BaSr5Ca6 (space group Immm); ML-r²SCAN; shear elastic modulus 7.0 GPa
non-crystalline Al0.45Si0.31Y0.24O1.51N0.096; ML-r²SCAN (remark: a learned potential made the glass); formation energy E_f -3.10 eV atom⁻¹
Pb3Si on HfSiO4; ML-r²SCAN (remark: a learned potential made the glass); W_sep (unrelaxed) 0.25 J/m^2
Na4H6NiS6 (space group P21/c); ML-r2SCAN+rVV10; E_f -0.65 eV atom⁻¹
amorphous Zr52Si26Ti22 oxynitride with 79% N; ML-r2SCAN+rVV10 (remark: a learned potential made the glass); ΔE_f -1.91 eV atom⁻¹
cubic BeSe (space group F-43m, #216), (110) surface plane, from the bulk band edges; ML-r2SCAN+rVV10; valence band maximum below the vacuum level 6.17 eV
face-centered cubic Al(110)/tetragonal LaOF(001) interface; ML-r2SCAN+rVV10 with HSE06 band edges (remark: this method failed a lab check); n-SBH 2.47 eV
non-crystalline (SiO2)0.856(Y2O3)0.111(SrO)0.033; ML-r²SCAN (remark: a learned potential made the glass); formation energy E_f -3.10 eV atom⁻¹
C11H12N6O3 (space group Cc); ML-HSE06; estimated energy band gap 3.66 eV
BaCa5PdO8 (space group C2), Pm on Ca's site; ML-HSE06 (remark: further charges may be stable; 4f levels left out); donor level (+/0) above E_v 2.30 eV
Ta3Si (space group P2/m); ML-r²SCAN; estimated energy band gap 0.00 eV
monoclinic Nb2TaN2 (space group C2/m, #12); ML-r²SCAN; E_f -1.11 eV atom⁻¹